Estimates for ideal, clean interfaces

P-6m2 LiPd(10-10) on P63/mmc Ti(0001) by ML-r2SCAN+rVV10 → work of separation 4.2 J/m²
cubic YIr$_2$(110)/MAX-phase Ti$_2$GaN(0001) by ML-r2SCAN+rVV10 → work of separation 5.13 J/m²
hexagonal BN(0001)/cubic Xe(111) by ML-r2SCAN+rVV10 → work of separation 0.17 J/m²
TiO$_2$(101) (I4$_1$/amd)/orthorhombic ScAlN$_2$(100) [wurtzite (11-20)] by ML-r2SCAN+rVV10 → work of separation 1.67 J/m²
Tl(0001) in contact with KMgF$_3$(110) (cubic perovskite structure) by ML-r2SCAN+rVV10 (remark: this method failed a lab check: a work of adhesion's change between two substrates) → work of separation 0.35 J/m²
Pbam Ti9Se2(010) on R-3m NaErS2(10-11) by ML-r2SCAN+rVV10 (remark: this method failed a lab check: work of separation) → work of separation 1.49 J/m²
CuPd(110) in contact with OsB$_2$(110) (ruthenium diboride structure) by ML-r2SCAN+rVV10 (remark: this method has passed no lab check, and failed one on pairs that react) → work of separation 3.6 J/m²
trigonal HfTe$_2$(0001)/hexagonal YCu$_5$(10$\bar{1}$0) by ML-r2SCAN+rVV10 → work of separation 1.29 J/m²
fcc Pd(111)/hexagonal Na$_3$Sb(0001) by ML-r2SCAN+rVV10 (remark: this method failed a lab check: work of separation) → work of separation 1.48 J/m²
Mo(110) in contact with TiSi$_2$(001) (C54 structure) by ML-r2SCAN+rVV10 (remark: this method has passed no lab check, and failed one on pairs that react) → work of separation 4.49 J/m²
Heusler Co$_2$MnGe(110)/tetragonal Ba$_2$SnO$_4$(001) by ML-r2SCAN+rVV10 (remark: this method failed a lab check: work of separation) → work of separation 1.09 J/m²
P63/mmc V2AlC(0001) on Fm-3m Co2FeGa(100) by ML-r2SCAN+rVV10 → work of separation 5.21 J/m²
P-6m2 WC(10-11) on P63/mmc Ti2AlN(0001) by ML-r2SCAN+rVV10 → work of separation 5.02 J/m²
hexagonal Zr(0001)/tetragonal MgSiAs$_2$(110) by ML-r2SCAN+rVV10 (remark: this method failed a lab check: work of separation) → work of separation 2.58 J/m²
C49 ZrSi$_2$(010)/orthorhombic Hf$_3$AlN(001) by ML-r2SCAN+rVV10 → work of separation 3.54 J/m²
Im-3m Mo(110) on Fm-3m Rb2PtCl6(100) by ML-r2SCAN+rVV10 (remark: this method failed a lab check: work of separation) → work of separation 0.62 J/m²